{"compound": "CdO6V2", "space_group": "Pbcn", "system": "Vac(O), at the chemical potential limit most favorable to the defect", "method": "ML-r²SCAN with HSE06 band edges", "remark": "further charges may be stable", "formation energy (EF = Eg/2) [eV]": -0.18}
{"compound": "Se6Si2SnZr", "space_group": "P312", "system": "Si(Zr), at the chemical potential limit most favorable to the defect", "method": "ML-r²SCAN+rVV10 with HSE06 band edges", "remark": "further charges may be stable", "formation energy (EF = Eg/2) [eV]": 0.59}